Estimates, from a fitted model

Each compound, then its ML-estimated bulk modulus [GPa]
RuGa0.8Fe0.2O4, 200
Cd2N6, 39
YGaSe3, 44
F15Li2Rb3Ta2, 24
AlCrNi, 150
Ag3P0.2As0.8O4, 80
Ga2O, 64
DyNdSi2, 80